crystal	space group	system	functional	remark	result
BaZrO3/La0.5Y0.5LuO3 on K0.5Ag0.5SbO3(001)	-	-	an ML model of a dielectric-dependent hybrid with spin–orbit coupling	this method failed a lab check	valence band offset of the first layer with respect to the second layer -0.92 eV
BaSn0.75Hf0.25O3–Pb0.5Ba0.5ZrO3 heterointerface on PbHf0.75Sn0.25O3(001)	-	-	an ML model of a dielectric-dependent hybrid with spin–orbit coupling	this method failed a lab check	valence band offset of the first layer with respect to the second layer -1.11 eV
Al3Pd/a-SiO2 interface	-	-	ML-r2SCAN	a learned potential made the glass; this method failed a lab check	effective metal work function 3.99 eV
RhCu7	P4/mmm	(101) facet	ML-r2SCAN	-	vacuum work function 4.60 eV
NiH6I2	C2/m	-	ML-r²SCAN+rVV10	-	valence-band hole effective mass 1.47 mₑ
Cd0.375Zn0.625Se–InP0.1875As0.8125 heterointerface on InP(001)	-	-	ML-HSE06 with spin–orbit coupling	this method failed a lab check	conduction band offset of the second layer with respect to the first layer -0.43 eV
BaGaO4B	P-6	-	ML-HSE06	-	predicted E_gap 5.39 eV
Sn2NiZnN4	I-4	(150) facet	ML-r²SCAN+rVV10	-	surface energy σ 1.77 J/m^2
ScLaTeO6	P-31c	-	ML-HSE06	-	ε_inf 3.56
Pd5Mn8Nb3	C2/m	-	ML-r2SCAN	-	predicted E_gap 0.00 eV
ordered Ta0.5Nb0.5S2	P-6m2	-	ML-r²SCAN+rVV10	-	predicted E_gap 0.00 eV
MgAgAsS3	P213	-	ML-r2SCAN	-	ε(0) 9.4